Estimates for ideal, clean interfaces

estimated r²SCAN+rVV10 predicts that a film of tetragonal Pd4Se(110) on monoclinic Cu2SiSe3(010) (remark: this method failed a lab check: work of separation) has a work of separation of 1.99 J/m².
estimated r²SCAN+rVV10 gives a film of fluorite CaF2(110) on monoclinic Lu2WO6(001) a work of separation of 1.83 J/m².
estimated r²SCAN+rVV10 gives a film of tetragonal Ti4O5(101) on tetragonal Sn(100) a work of separation of 2.29 J/m².
estimated r²SCAN+rVV10 predicts that Pnma Cr3C(011) on Pna21 MgSiN2(010) (remark: this method failed a lab check: work of separation) has a work of separation of 3.03 J/m².
estimated r²SCAN+rVV10 predicts that a film of zircon-type TaBO4(100) on tetragonal CuAlSe2(101) has a work of separation of 0.66 J/m².
estimated r²SCAN+rVV10 predicts that a film of tetragonal W5Si3(100) on cubic K2PtCl6(100) (remark: this method failed a lab check: work of separation) has a work of separation of 1 J/m².
estimated r²SCAN+rVV10 gives a film of cubic Pd3Sn(100) on rock-salt KH(100) (remark: this method failed a lab check: work of separation) a work of separation of 1.45 J/m².
estimated r²SCAN+rVV10 predicts that a film of cubic BaMoO3(110) on orthorhombic Sr2In2O5(100) (remark: this method failed a lab check: work of separation) has a work of separation of 2.84 J/m².
estimated r²SCAN+rVV10 predicts that a film of cubic V3Ge(110) on cubic Cu3Au(111) has a work of separation of 3.63 J/m².
estimated r²SCAN+rVV10 gives a film of trigonal ZrTe2(0001) on orthorhombic GeF2(101) (remark: this method failed a lab check: work of separation) a work of separation of 0.19 J/m².
estimated r²SCAN+rVV10 gives a film of tetragonal Pd4Se(001) on rhombohedral LaAlO3(01-12) (remark: this method failed a lab check: work of separation) a work of separation of 1.84 J/m².
estimated r²SCAN+rVV10 gives Pm-3m FeCo(110) on P213 RhSi(110) a work of separation of 3.76 J/m².
estimated r²SCAN+rVV10 gives Pnnm RuSb2(110) on R-3m Sr3V2O8(01-12) a work of separation of 0.55 J/m².
estimated r²SCAN+rVV10 gives a film of hexagonal LaGa2(0001) on trigonal SrMg2Bi2(10-11) (remark: this method failed a lab check: work of separation) a work of separation of 1.15 J/m².
estimated r²SCAN+rVV10 gives Pnma Ni2Si(100) on R-3m Y2C(0001) a work of separation of 3.22 J/m².
estimated r²SCAN+rVV10 predicts that a film of L12 CuAu3(100) on hexagonal MgB2(10-11) has a work of separation of 2.73 J/m².
estimated r²SCAN+rVV10 predicts that Pnma Fe3C(110) on Fd-3m NdPt2(111) has a work of separation of 3.47 J/m².
estimated r²SCAN+rVV10 predicts that a film of hexagonal V2AlC(0001) on cubic KMnF3(100) (remark: this method failed a lab check: work of separation) has a work of separation of 2.26 J/m².
estimated r²SCAN+rVV10 gives a film of CrB-type NiB(110) on tetragonal TiAlN2(110) [rock salt (100)] a work of separation of 2.31 J/m².
estimated r²SCAN+rVV10 predicts that the Mg-terminated cubic perovskite-structured KMgF3(001)–Nb(110) interface (remark: this method failed a lab check: a work of adhesion's change between two substrates) has a work of separation of 0.61 J/m².
estimated r²SCAN+rVV10 gives a film of cubic FeCo(110) on α-BiTaO4(010) (remark: this method failed a lab check: work of separation) a work of separation of 0.6 J/m².
estimated r²SCAN+rVV10 gives a film of fcc Au(111) on orthorhombic Rh2O3(001) (remark: this method failed a lab check: work of separation) a work of separation of 1.76 J/m².
estimated r²SCAN+rVV10 predicts that a film of monoclinic NbTe2(20-1) on orthorhombic V2MoO8(010) (remark: this method failed a lab check: work of separation) has a work of separation of 0.4 J/m².
estimated r²SCAN+rVV10 gives a film of orthorhombic LaRh(001) on orthorhombic LaGaO3(110) (remark: this method failed a lab check: work of separation) a work of separation of 2.03 J/m².
estimated r²SCAN+rVV10 gives a film of L12 CuAu3(110) on spinel Co3O4(110) (remark: this method failed a lab check: work of separation) a work of separation of 2.06 J/m².
estimated r²SCAN+rVV10 gives a film of Chevrel-phase Mo3Te4(10-11) on orthorhombic Ba2ZnSb2(010) (remark: this method failed a lab check: work of separation) a work of separation of 0.87 J/m².
estimated r²SCAN+rVV10 gives Pnma PtSi(100) on Fm-3m CsF(100) (remark: this method failed a lab check: work of separation) a work of separation of 0.63 J/m².
estimated r²SCAN+rVV10 gives P4/mbm Ta3B2(100) on P6/mmm YCu5(10-10) a work of separation of 3.4 J/m².
estimated r²SCAN+rVV10 predicts that a film of fcc Cu(110) on cubic GaP(110) (remark: this method failed a lab check: work of separation) has a work of separation of 1.86 J/m².
estimated r²SCAN+rVV10 gives a film of fcc Au(100) on trigonal BaMg2Bi2(10-11) (remark: this method failed a lab check: work of separation) a work of separation of 1.4 J/m².
estimated r²SCAN+rVV10 gives a film of hexagonal NiAs(10-10) on orthorhombic Nb3B4(101) a work of separation of 2.83 J/m².
estimated r²SCAN+rVV10 gives a film of hexagonal WC(10-10) on trigonal La2O2S(01-11) (remark: this method failed a lab check: work of separation) a work of separation of 1.16 J/m².